{"compound": "D03 Fe₃Al (100)/hexagonal WSe₂ (0001) contact", "method": "ML-r2SCAN+rVV10 with HSE06 band edges", "remark": "this method failed a lab check", "Ec − EF at the interface [eV]": 0.53}
{"compound": "cadmium aluminum sulfide (CdAl₂S₄)", "space_group": "Fd-3m, #227", "system": "neutral missing aluminum atom, μ_Al at the Al-rich limit", "method": "ML-r2SCAN+rVV10", "ΔEf [eV]": 6.72}